formula  symmetry  functional  high-frequency dielectric constant
Li$_3$B$_4$O$_6$N  R3  ML-HSE06  2.98